Properties predicted by machine learning for real and hypothetical materials (not first-principles results):

With ML-r2SCAN, we obtain for the (102) facet of Cd3BeS4 (I-42m) an ionization energy of 6.40 eV.